| Compound | Symmetry | System | Theory | Remark | Result |
|---|---|---|---|---|---|
| ordered SrHg2Se0.5S2.5 | C2, monoclinic | neutral V_{S}, S-rich | ML-r2SCAN+rVV10 | - | formation energy 1.48 eV |
| amorphous HfO2 with a crystalline W3TaC4 overlayer | - | - | ML-r2SCAN | a learned potential made the glass | unrelaxed work of separation 1.85 J/m² |